| compound | symmetry | case | theory | remark | result |
|---|---|---|---|---|---|
| Tl5Cu4Sc10Se20 | Cmcm | (110) facet | ML-r2SCAN+rVV10 | - | work function 4.93 eV |
| Ca2Zr6Mo5CN11 | Fm-3m | - | ML-DFT-r2SCAN | - | bulk modulus 258 GPa |
| NpSi2Ir11Ru12 | P63/m | - | ML-DFT-r2SCAN | - | plasma frequency 3.13 eV |
| Sn4GeS8 | F222 | - | ML-DFT-r2SCAN | - | shear modulus 11.9 GPa |
| TlCd3Cl7 | P21 | - | ML-r2SCAN+rVV10 | - | hole mass 2.48 m_e |
| melt-quenched amorphous As18Si10Ga5S67 | - | - | ML-r2SCAN+D3 | a learned potential made the glass | formation energy -0.27 eV/atom |
| LiTlCdF6 | P312 | - | ML-DFT-r2SCAN | - | hole mass 2.97 m_e |
| Ga4GeSe4 | I-4 | (110) facet | ML-r2SCAN+rVV10 | - | ionization potential 5.68 eV |
| Cs4WF10 | P3121 | - | ML-DFT-HSE06 | - | estimated band gap 3.86 eV |
| MgTiCoRh | F-43m | - | ML-DFT-r2SCAN | - | bulk modulus 140 GPa |
| C14Ge12O4S | Cc | - | ML-r2SCAN+rVV10 | - | formation energy -0.13 eV/atom |
| Rb2NaAl3F12 | P21/m | (10-1) facet | ML-DFT-r2SCAN | - | surface energy 0.49 J/m2 |
| amorphous P10Fe9S81 | - | - | ML-r2SCAN+rVV10 | a learned potential made the glass | density 2.26 g/cm³ |
| Sr2NiPt3Ga4 | P-4m2 | (115) facet | ML-DFT-r2SCAN | - | work function 3.59 eV |
| Ra3Zr2Se7 | I4/mmm | - | ML-r2SCAN+rVV10 | - | electron effective mass 0.243 m_e |
| RhAu3Sb2 | P2/m | - | ML-r2SCAN+D4 | - | estimated band gap 0.00 eV |